Surrogate-model predictions for known or invented materials

| Formula | Space group | Theory | Remark | Highest optical phonon frequency at Γ [cm-1] |
|---|---|---|---|---|
| CsTl2LaSeS2 | P21/m | ML-r2SCAN+rVV10 | without LO-TO splitting | 245 |